Approximate values from a learned model for real and hypothetical materials:

| Formula | Method | Remark | Predicted Tauc gap [eV] |
|---|---|---|---|
| amorphous Hf57Zr28La15 oxynitride with 15% N | ML-r²SCAN with HSE06's shift | a learned potential made the glass; this method failed a lab check | 3.95 |
| amorphous silicon-arsenic-tellurium (23 at.% Si, 23 at.% As and 54 at.% Te) | ML-r²SCAN with HSE06's shift | a learned potential made the glass; this method failed a lab check | 0.98 |
| amorphous Cu94Ti6 oxide | ML-r²SCAN with HSE06's shift | a learned potential made the glass; this method failed a lab check | 3.24 |
| a-Hf22.5Zr12.1O57.5N7.8 | ML-r²SCAN with HSE06's shift | a learned potential made the glass; this method failed a lab check | 4.05 |
| a-La10.7Ta9.7Zr6.7Hf6.4O66.5 | ML-r²SCAN with HSE06's shift | a learned potential made the glass; this method failed a lab check | 5.06 |
| a-HZO (Hf:Zr = 85:15) | ML-r²SCAN with HSE06's shift | a learned potential made the glass; this method failed a lab check | 5.34 |
| amorphous sodium-selenium (3 at.% Na and 97 at.% Se) | ML-r²SCAN with HSE06's shift | a learned potential made the glass; this method failed a lab check | 1.45 |
| a-La14.5Ba13.7Si12.1O59.7 | ML-r²SCAN with HSE06's shift | a learned potential made the glass; this method failed a lab check | 5.39 |
| amorphous arsenic-antimony-selenium (29 at.% As, 15 at.% Sb and 56 at.% Se) | ML-r²SCAN with HSE06's shift | a learned potential made the glass; this method failed a lab check | 1.44 |
| a-Si33.3Zr5.4O28.8N32.5 | ML-r²SCAN with HSE06's shift | a learned potential made the glass; this method failed a lab check | 3.77 |
| a-Si18.9B13.9Al5.8O49.1N12.3 | ML-r²SCAN with HSE06's shift | a learned potential made the glass; this method failed a lab check | 5.85 |
| amorphous Sr37Ti30Mo27Te6 oxide | ML-r²SCAN with HSE06's shift | a learned potential made the glass; this method failed a lab check | 4.16 |
| amorphous Fe70Ti23Y7 oxide | ML-r²SCAN with HSE06's shift | a learned potential made the glass; this method failed a lab check | 3.95 |
| Hf₀.₅₅Sc₀.₃₁Y₀.₁₄Ox glass | ML-r²SCAN with HSE06's shift | a learned potential made the glass; this method failed a lab check | 5.46 |
| amorphous Al72Ba22Si6 oxide | ML-r²SCAN with HSE06's shift | a learned potential made the glass; this method failed a lab check | 5.63 |
| a-Si17.6Al11.5Sr9.2O61.7 | ML-r²SCAN with HSE06's shift | a learned potential made the glass; this method failed a lab check | 6.25 |
| amorphous Ca65Co35 oxide | ML-r²SCAN with HSE06's shift | a learned potential made the glass; this method failed a lab check | 3.94 |
| amorphous Si53P28Zr19 oxynitride with 40% N | ML-r²SCAN with HSE06's shift | a learned potential made the glass; this method failed a lab check | 3.91 |
| amorphous Zr66Si34 oxide | ML-r²SCAN with HSE06's shift | a learned potential made the glass; this method failed a lab check | 5.36 |
| amorphous Hf42Pb34Zr17La7 oxynitride with 67% N | ML-r²SCAN with HSE06's shift | a learned potential made the glass; this method failed a lab check | 2.44 |
| amorphous Ti72La28 oxide | ML-r²SCAN with HSE06's shift | a learned potential made the glass; this method failed a lab check | 4.25 |
| amorphous gallium-arsenic-tellurium (6 at.% Ga, 28 at.% As and 66 at.% Te) | ML-r²SCAN with HSE06's shift | a learned potential made the glass; this method failed a lab check | 0.69 |
| amorphous Sr54Hf46 oxynitride with 31% N | ML-r²SCAN with HSE06's shift | a learned potential made the glass; this method failed a lab check | 3.43 |
| amorphous Ti73Si16Ga11 oxide | ML-r²SCAN with HSE06's shift | a learned potential made the glass; this method failed a lab check | 4.15 |
| a-Si26.4Mg5B4.3O64.3 | ML-r²SCAN with HSE06's shift | a learned potential made the glass; this method failed a lab check | 7.07 |
| amorphous W49P31La11Ca9 oxide | ML-r²SCAN with HSE06's shift | a learned potential made the glass; this method failed a lab check | 4.40 |
| iron-germanium metallic glass (65 at.% Fe and 35 at.% Ge) | ML-r²SCAN with HSE06's shift | a learned potential made the glass; this method failed a lab check | 2.65 |
| a-Sc27.2Al12.8O60 | ML-r²SCAN with HSE06's shift | a learned potential made the glass; this method failed a lab check | 5.60 |
| amorphous tin-silicon-antimony-tellurium (23 at.% Sn, 16 at.% Si, 29 at.% Sb and 32 at.% Te) | ML-r²SCAN with HSE06's shift | a learned potential made the glass; this method failed a lab check | 0.33 |
| a-Zr32.2Al3.2O55.6N9 | ML-r²SCAN with HSE06's shift | a learned potential made the glass; this method failed a lab check | 3.88 |
| amorphous Al55Ba45 oxide | ML-r²SCAN with HSE06's shift | a learned potential made the glass; this method failed a lab check | 4.98 |
| amorphous zinc-germanium-selenium (4 at.% Zn, 10 at.% Ge and 86 at.% Se) | ML-r²SCAN with HSE06's shift | a learned potential made the glass; this method failed a lab check | 1.55 |